Estimates, from a fitted model

# ML-estimated mean atomic volume [Å^3]; ML-estimated enthalpy of formation [eV per atom]
Cu₄Ga₃UC₆: 13.2, 0.15
TaThO₃: 13.3, -3.2
ThSiTe: 26, -1.1
ThSiSnS₆: 25, -1.2
PaPrSr₂S₆ (space group Fm3̄m, no. 225): 26, -2.2
Tl₀.₀₄K₀.₉₆U₂Se₆: 27, -1.3
K6U3Sb2P8S32: 26, -0.9
AgTlNpO₃ (space group Cmcm, no. 63): 16.3, -2.0